# Neural-network predictions for materials that may not exist (not simulated directly)

We ran ML-HSE06 + spin-orbit coupling on a germanium/In0.1875Al0.25Ga0.5625As heterostructure grown on AlP0.6875Sb0.3125(001) (remark: this method failed a lab check) and found that its barrier height for holes going from the first layer to the second layer is 0.7 eV.
When an In0.5Ga0.5P/In0.5625Al0.4375P heterostructure grown on GaAs(001) is calculated with ML-HSE06 + spin-orbit coupling (remark: this method failed a lab check), the barrier height for holes going from the first layer to the second layer is 0.2 eV.
When In0.5Ga0.5As0.1875Sb0.8125/Al0.375Ga0.625As0.0625Sb0.9375 on AlSb(110) is calculated with ML-HSE06 + spin-orbit coupling (remark: this method failed a lab check), the barrier height for holes going from the first layer to the second layer is 0.2 eV.
We ran ML-HSE06 + spin-orbit coupling on an aluminum antimonide/In0.4375Al0.25Ga0.3125As0.4375Sb0.5625 heterostructure grown on InP(001) (remark: this method failed a lab check) and found that its barrier height for holes going from the first layer to the second layer is -0.1 eV.